Surrogate-model predictions for materials that may not exist (not simulated directly)

Compound & Space group & Method & Predicted band gap [eV] \\
\hline
monoclinic Ca2BN2I & No. 11 & ML-hybrid DFT (HSE06) & 4.17 \\
Fr2CaMnSb2Br12 & P-1 & ML-hybrid DFT (HSE06) & 3.37 \\
orthorhombic Ni2Ga10AlLa3Ca3 & No. 44 & ML-hybrid DFT (HSE06) & 0.00 \\
orthorhombic CaNaKI3Br & No. 62 & ML-DD-RSH-CAM with spin-orbit coupling & 6.05 \\